| formula | space group | system | theory | surface energy σ [J m-2] |
|---|---|---|---|---|
| CaSr₂O₂ | No. 139 | (105) facet | ML-r2SCAN+rVV10 | 0.55 |